# A fitted model's guesses (not first-principles results)

cubic gallium zirconium selenide (GaZr2Se4) (space group Fd-3m) by ML-HSE06 => predicted Eg 0.00 eV
Ta15.2Ti5W4.7Zr4.4O70.8 glass by ML-r²SCAN+rVV10 (remark: a learned potential made the glass) => energy of formation from the elements -3.00 eV atom⁻¹
monoclinic strontium zinc oxide (Sr2ZnO3) (space group C2/c), migration of the Zn vacancy, ion charge: 2, path: the easiest by ML-HSE06 on a learned potential's paths => barrier height for migration 2.97 eV
K2Zr(IO3)6 (space group R-3) by ML-r2SCAN => CBM effective mass 2.43 mₑ
triclinic Ag2W2O7 (silver ditungstate) (space group P-1), Cr_W by ML-r²SCAN with HSE06 band edges (remark: further charges may be stable) => acceptor ionization energy (-/0) 1.28 eV
Mg3Ga2P4 (space group P1) by ML-r²SCAN+rVV10 => CBM effective mass 0.38 mₑ
LaIn3O6 (space group Cmcm), at 300 K by ML-r2SCAN => isotopically pure κph 7.2 W/mK
orthorhombic holmium aluminum carbide (Ho3AlC3) (space group Pnma) by ML-PBEsol (remark: 4f levels left out) => predicted Eg 0.00 eV